A fitted model's guesses for known or invented materials.

With ML-r2SCAN with hybrid band edges, we obtain for a-Be0.7Sr0.3O on a Ge substrate (remark: a learned potential made the glass; this method failed a lab check) an electron injection barrier of 3.1 eV. With ML-r2SCAN with hybrid band edges, we obtain for a-Sc0.6Al0.4O1.5 on a 1L-WSe2 substrate (remark: a learned potential made the glass; this method failed a lab check) an electron injection barrier of 1.9 eV. Calculations on amorphous Ta0.8Zr0.2O2.4 on 4H-SiC with ML-r2SCAN with hybrid band edges (remark: a learned potential made the glass; this method failed a lab check) yield an electron injection barrier of 0.3 eV. With ML-r2SCAN with hybrid band edges, we obtain for amorphous Sc0.9Al0.1O1.29N0.14 on GaN (remark: a learned potential made the glass; this method failed a lab check) an electron injection barrier of 1.6 eV. Calculations on a-Sc0.6La0.4O1.5 on an InP substrate with ML-r2SCAN with hybrid band edges (remark: a learned potential made the glass; this method failed a lab check) yield an electron injection barrier of 2.6 eV. Calculations on a-MgSiO3 on a GaN substrate with ML-r2SCAN with hybrid band edges (remark: a learned potential made the glass; this method failed a lab check) yield an electron injection barrier of 3.0 eV. Calculations on a-Dy0.9Zr0.1O1.55 on a Ge substrate with ML-r2SCAN with hybrid band edges (remark: a learned potential made the glass; this method failed a lab check; 4f levels left out) yield an electron injection barrier of 2.5 eV. With ML-r2SCAN with hybrid band edges, we obtain for amorphous Sr0.7Ga0.3O1.15 on 4H-SiC (remark: a learned potential made the glass; this method failed a lab check) an electron injection barrier of -0.3 eV. Calculations on a-N0.6Si0.4O2.3 on a GaN substrate with ML-r2SCAN with hybrid band edges (remark: a learned potential made the glass; this method failed a lab check) yield an electron injection barrier of 2.8 eV. With ML-r2SCAN with hybrid band edges, we obtain for amorphous Ho0.5Sr0.5O1.07P0.12 on GaN (remark: a learned potential made the glass; this method failed a lab check; 4f levels left out) an electron injection barrier of 1.3 eV. With ML-r2SCAN with hybrid band edges, we obtain for a-Ta0.8Hf0.2O2.4 on a 1L-WSe2 substrate (remark: a learned potential made the glass; this method failed a lab check) an electron injection barrier of 0.4 eV. With ML-r2SCAN with hybrid band edges, we obtain for a-Ta0.8Mg0.2O2.2 on a 4H-SiC substrate (remark: a learned potential made the glass; this method failed a lab check) an electron injection barrier of 0.4 eV. Calculations on a-La0.8Y0.2O1.5 on a 4H-SiC substrate with ML-r2SCAN with hybrid band edges (remark: a learned potential made the glass; this method failed a lab check) yield an electron injection barrier of 0.0 eV. Calculations on a-Ge0.9In0.1O1.95 on a Ge substrate with ML-r2SCAN with hybrid band edges (remark: a learned potential made the glass; this method failed a lab check) yield an electron injection barrier of 1.0 eV. With ML-r2SCAN with hybrid band edges, we obtain for amorphous Si0.6In0.4O1.8 on SiGe (remark: a learned potential made the glass; this method failed a lab check) an electron injection barrier of 0.7 eV. With ML-r2SCAN with hybrid band edges, we obtain for amorphous Hf0.9Al0.1O1.95 on monolayer WSe2 (remark: a learned potential made the glass; this method failed a lab check) an electron injection barrier of 1.5 eV. Calculations on amorphous Ga0.7Hf0.3O1N0.43 on GaN with ML-r2SCAN with hybrid band edges (remark: a learned potential made the glass; this method failed a lab check) yield an electron injection barrier of 0.6 eV. Calculations on a-PrYO3 on a 4H-SiC substrate with ML-r2SCAN with hybrid band edges (remark: a learned potential made the glass; this method failed a lab check; 4f levels left out) yield an electron injection barrier of -0.1 eV. Calculations on a-Si0.7La0.3O1.85 on a GaN substrate with ML-r2SCAN with hybrid band edges (remark: a learned potential made the glass; this method failed a lab check) yield an electron injection barrier of 3.3 eV. Calculations on a-Nb0.7Zr0.3Te2.01N0.22 on a GaN substrate with ML-r2SCAN with hybrid band edges (remark: a learned potential made the glass; this method failed a lab check) yield an electron injection barrier of 0.8 eV. Calculations on amorphous Si0.7Mg0.3O1.7 on InGaAs2 with ML-r2SCAN with hybrid band edges (remark: a learned potential made the glass; this method failed a lab check) yield an electron injection barrier of 4.1 eV. With ML-r2SCAN with hybrid band edges, we obtain for a-Nb0.5Lu0.5O1.45N0.36 on an InGaAs2 substrate (remark: a learned potential made the glass; this method failed a lab check) an electron injection barrier of 1.6 eV. Calculations on a-Co0.7Hf0.3O1.65 on a GaN substrate with ML-r2SCAN with hybrid band edges (remark: a learned potential made the glass; this method failed a lab check) yield an electron injection barrier of 1.0 eV. With ML-r2SCAN with hybrid band edges, we obtain for a-Si0.7Nb0.3O1.84N0.2 on a Si substrate (remark: a learned potential made the glass; this method failed a lab check) an electron injection barrier of 1.0 eV. With ML-r2SCAN with hybrid band edges, we obtain for a-Hf0.7Ti0.3Te2 on a Si substrate (remark: a learned potential made the glass; this method failed a lab check) an electron injection barrier of 1.0 eV. Calculations on a-Sr0.9Ti0.1O1.1 on a Si substrate with ML-r2SCAN with hybrid band edges (remark: a learned potential made the glass; this method failed a lab check) yield an electron injection barrier of 1.0 eV. With ML-r2SCAN with hybrid band edges, we obtain for a-In0.6Zn0.4O1.3 on a 4H-SiC substrate (remark: a learned potential made the glass; this method failed a lab check) an electron injection barrier of -1.8 eV. Calculations on amorphous Ge0.9Sr0.1O1.9 on Ga2AsP with ML-r2SCAN with hybrid band edges (remark: a learned potential made the glass; this method failed a lab check) yield an electron injection barrier of 0.4 eV. Calculations on a-Zr0.6Hf0.4O2 on a 1L-MoS2 substrate with ML-r2SCAN with hybrid band edges (remark: a learned potential made the glass; this method failed a lab check) yield an electron injection barrier of 2.0 eV. Calculations on a-SiO1.22N0.52 on a Si3Ge substrate with ML-r2SCAN with hybrid band edges (remark: a learned potential made the glass; this method failed a lab check) yield an electron injection barrier of 2.9 eV. With ML-r2SCAN with hybrid band edges, we obtain for a-Nb0.7Y0.3O2.2 on an InAlAs2 substrate (remark: a learned potential made the glass; this method failed a lab check) an electron injection barrier of 0.6 eV. Calculations on a-BTbO3 on a GaN substrate with ML-r2SCAN with hybrid band edges (remark: a learned potential made the glass; this method failed a lab check; 4f levels left out) yield an electron injection barrier of 2.7 eV.